hexagonal Li10N3Br (space group P-6m2, hexagonal) by ML-hybrid DFT (HSE06) → high-frequency dielectric constant ε_∞ 4.26
cubic ordered Sn0.5Ge0.5Se (space group P2_13, cubic) by ML-r2SCANh → high-frequency dielectric constant ε_∞ 11.3
tetragonal Ca3Sn2O7 (space group I4/mmm, tetragonal) by ML-r2SCANh → high-frequency dielectric constant ε_∞ 3.58
cubic RbF (space group Fm-3m, cubic) by ML-DFT (r2SCAN) → clamped-ion permittivity ε_∞ computed with the r2SCAN functional 2.02
monoclinic Ge2SiP3 (space group C2/m, monoclinic) by ML-DFT (r2SCAN) → high-frequency dielectric constant ε_∞ 10.0
triclinic Cs2MgSnTeSeS2 (space group P1, triclinic) by ML-r2SCANh → high-frequency dielectric constant ε_∞ 3.96
monoclinic CsMgMnSbO4 (space group Cc, monoclinic) by ML-r2SCAN and r2SCAN+rVV10 → high-frequency dielectric constant ε_∞ 3.49
triclinic HfMoC2O6N2 (space group P-1, triclinic) by ML-DFT (r2SCAN) → clamped-ion permittivity ε_∞ computed with the r2SCAN functional 3.98
Mg2ZnTe3 (space group P-1) by ML-DFT (r2SCAN) → high-frequency dielectric constant ε_∞ 5.59
tetragonal Ra2Fe2OS2F2 (space group I4/mmm, tetragonal) by ML-r2SCAN and HSE06 → high-frequency dielectric constant ε_∞ 4.46
monoclinic Ba2CrSbO6 (space group P2_1, monoclinic) by ML-hybrid DFT (HSE06) → high-frequency dielectric constant ε_∞ 4.25
monoclinic LiBa2B5O10 (space group P2_1/m, monoclinic) by ML-DFT (r2SCAN) → high-frequency dielectric constant ε_∞ 2.82
rhombohedral La2Mg2GeB2O10 (space group R3, rhombohedral) by ML-hybrid DFT (HSE06) → high-frequency dielectric constant ε_∞ 3.44
orthorhombic K2LiAlP2 (space group Ibam, orthorhombic) by ML-hybrid DFT (HSE06) → high-frequency dielectric constant ε_∞ 5.28
ZnInGaS2Se2 (space group C2) by ML-hybrid DFT (HSE06) → high-frequency dielectric constant ε_∞ 5.83
monoclinic KLiN2H4S2O6 (space group P2_1, monoclinic) by ML-hybrid DFT (HSE06) → high-frequency dielectric constant ε_∞ 2.22